Estimated by a model fitted to DFT

P6/mmm BaAg5(10-10) on Cmce Ga(111) by ML-predicted r²SCAN+rVV10 → interface separation energy 1.66 J/m²
cubic Laves phase LuIr$_{2}$ (111) deposited on tetragonal WSi$_{2}$ (001) by ML-predicted r²SCAN+rVV10 → interface separation energy 4.81 J/m²
Fm-3m Fe3Al(100) on R-3m Ba3Nb2O8(01-12) by ML-predicted r²SCAN+rVV10 (remark: this method failed a lab check: work of separation) → interface separation energy 1.02 J/m²
B2 PrHg (110) deposited on α-Ga (001) by ML-predicted r²SCAN+rVV10 → interface separation energy 1.92 J/m²
tetragonal Mo$_{2}$N (001) deposited on tetragonal Hf$_{5}$Te$_{4}$ (110) by ML-predicted r²SCAN+rVV10 → interface separation energy 1.78 J/m²
orthorhombic Sr$_{3}$P$_{4}$ (110) deposited on cubic AlP (110) by ML-predicted r²SCAN+rVV10 → interface separation energy 0.88 J/m²
hexagonal Cd (10$\bar{1}$1) deposited on antiferroelectric PbZrO$_{3}$ (001) by ML-predicted r²SCAN+rVV10 (remark: this method failed a lab check: work of separation) → interface separation energy 0.66 J/m²
tetragonal BaNb$_{4}$O$_{6}$ (100) deposited on monoclinic NdSe$_{2}$ (100) by ML-predicted r²SCAN+rVV10 (remark: this method failed a lab check: work of separation) → interface separation energy 1.9 J/m²
Pnma GdScO3(100) on F-43m AlP(110) by ML-predicted r²SCAN+rVV10 → interface separation energy 2.02 J/m²
face-centered cubic Al (111) deposited on rhombohedral MgPdF$_{6}$ (0001) by ML-predicted r²SCAN+rVV10 (remark: this method failed a lab check: work of separation) → interface separation energy 4.6 J/m²
V-terminated V$_{3}$Si (001) (A15 structure) with a Hf (0001) overlayer by ML-predicted r²SCAN+rVV10 (remark: this method has passed no lab check, and failed one on pairs that react) → work of interfacial separation per unit area 3.94 J/m²
F-43m InP(100) on F-43m InAs(100) by ML-predicted r²SCAN+rVV10 → interface separation energy 3.15 J/m²